Estimates, from a fitted model

For each compound: ML-estimated average atomic volume [Å³/atom]; ML-estimated formation enthalpy per atom [eV/atom]; ML-estimated thermal conductivity [W/(m K)]
Br1 Cl6 O2 V1 | 24.9, -0.85, 1.08
Cs1 H4 N2 Na1 O6 S2 | 13.08, -1.24, 0.80
yttrium aluminum telluride (YAlTe3) | 33.1, -1.11, 1.14
gallium aluminum sulfide (GaAlS3) | 21.5, -1.20, 2.13
Cl20 Cs9 La2 S2 Tb3 | 34.9, -2.43, 0.465
manganese oxide (Mn2O) | 11.64, -1.16, 9.9
Cd3.8Zn0.2GeSe6 [Cc] | 26.5, -0.59, 1.17
Au1 Cl11 Sb3 Tl1 | 28.9, -0.87, 0.392
Bi2 Cd3 O12 Si3 | 13.14, -2.13, 1.60
cesium sodium magnesium fluoride (Cs0.9Na0.1MgF3) | 15.98, -3.55, 1.88
SrNi7P7 | 13.64, -0.61, 15.2
cesium platinum nitride (Cs2PtN2) | 26.7, -0.26, 1.79
Ge8 In2 K4 O21 | 14.55, -2.03, 2.39
Sc5SiSTe4 | 24.3, -1.43, 2.32
C3 Cs1 O3 | 15.37, -0.98, 2.07
Cs-Pt-In compound Cs2PtIn2 | 37.7, -0.40, 4.33